Machine-learning estimates, not calculations

formula, space group, case, method, remark, E(-/+) - E_VBM [eV]
4H-SiC, P63mc, Cl on C's site next to Ru on Si's site, surrogate HSE06 hybrid DFT, shallow levels aren't counted, 2.62